1. Ca2CuNi2Si3 (space group Amm2): ML-r2SCAN estimated electronic band gap 0.0 eV